{"compound": "Al2Mg2Te5", "space_group": "No. 164", "system": "evaluated at temperature T = 300 K", "method": "ML-r2SCAN+rVV10", "phonon thermal conductivity of the isotopically pure crystal [W/m·K]": 3.22}
{"compound": "VSiF7", "space_group": "No. 2", "system": "evaluated at temperature T = 300 K", "method": "ML-r2SCAN+U", "phonon thermal conductivity of the isotopically pure crystal [W/m·K]": 3.7}